Surrogate-model predictions for possibly hypothetical materials (not calculations):

Formula & Space group & Method & States at Fermi level with spin-orbit coupling [per eV per atom] \\
\hline
hexagonal V2W2Os5 & #180 & ML-r2SCAN & 0.73 \\